Estimates for ideal, clean interfaces

Formula  Method  Remark  Result
hexagonal Ti(10-10)/tetragonal BaTiO3(100) stack  ML-predicted r²SCAN+rVV10  this method failed a lab check: work of separation  separation work 3.34 J/m2
L12 Ni3Si(110)/orthorhombic ZrGe2(010) stack  ML-predicted r²SCAN+rVV10  -  separation work 3.88 J/m2
WC-type MoP(0001)/trigonal Ta2C(0001) stack  ML-predicted r²SCAN+rVV10  -  separation work 6.53 J/m2
Au(001) in contact with Ca-ended CaTiO3(010)  ML-predicted r²SCAN+rVV10  this method failed a lab check: a work of adhesion's change between two substrates  ideal work of separation (W_sep) 0.94 J/m2
PuBr3-type DyCl3(010)/monoclinic Bi2In4S9(100) stack  ML-predicted r²SCAN+rVV10  -  separation work 0.19 J/m2
hexagonal Nb3Te4(10-10)/cubic C(100) stack  ML-predicted r²SCAN+rVV10  this method failed a lab check: work of separation  separation work 1.8 J/m2
D03 LaMg3(110)/face-centered cubic Ni(110) stack  ML-predicted r²SCAN+rVV10  -  separation work 3.38 J/m2
tetragonal TiH2(101)/tetragonal ZrH2(101) stack  ML-predicted r²SCAN+rVV10  -  separation work 1.93 J/m2
C40 TaGe2(0001)/MAX-phase V2GaC(0001) stack  ML-predicted r²SCAN+rVV10  -  separation work 5.33 J/m2
tetragonal CaHI(001)/cubic Ge(100) stack  ML-predicted r²SCAN+rVV10  -  separation work 0.32 J/m2
Fm-3m Ni(110) on Pm-3m YZn(111)  ML-predicted r²SCAN+rVV10  -  separation work 3.76 J/m2
hexagonal WC(10-11)/cubic Yb(111) stack  ML-predicted r²SCAN+rVV10  -  separation work 2.59 J/m2
cubic LaPt2(100)/SiO2(110) [I-42d] stack  ML-predicted r²SCAN+rVV10  this method failed a lab check: work of separation  separation work 2.7 J/m2
tetragonal Mn2Au(001)/hexagonal Zn(0001) stack  ML-predicted r²SCAN+rVV10  -  separation work 2.49 J/m2
orthorhombic LaAsTe(001)/cubic HfO2(110) stack  ML-predicted r²SCAN+rVV10  -  separation work 1.17 J/m2
C49 ZrSi2(021)/AlB2-type YSi2(11-20) stack  ML-predicted r²SCAN+rVV10  -  separation work 1.69 J/m2
hexagonal LiPd(10-11)/L12 ScRh3(111) stack  ML-predicted r²SCAN+rVV10  -  separation work 3 J/m2
Pnma Ir3Si4(100) on Pnma CaH2(001)  ML-predicted r²SCAN+rVV10  this method failed a lab check: work of separation  separation work 2.4 J/m2
B2 HoRh(111)/rhombohedral NaInSe2(10-14) stack  ML-predicted r²SCAN+rVV10  this method failed a lab check: work of separation  separation work 1.66 J/m2
D03 Fe3Al(111)/cubic ScAl3(100) stack  ML-predicted r²SCAN+rVV10  -  separation work 3.39 J/m2
hexagonal Tm(0001)/orthorhombic YSi(010) stack  ML-predicted r²SCAN+rVV10  -  separation work 1.97 J/m2
Ti(0001) in contact with Sn-ended Ti2SnC(0001)  ML-predicted r²SCAN+rVV10  this method has passed no lab check, and failed one on pairs that react  ideal work of separation (W_sep) 3.6 J/m2
bcc V(110)/fcc Pt(111) stack  ML-predicted r²SCAN+rVV10  -  separation work 6.67 J/m2
tetragonal BaMoO4(101)/orthorhombic perovskite NaMgF3(101) stack  ML-predicted r²SCAN+rVV10  -  separation work 0.58 J/m2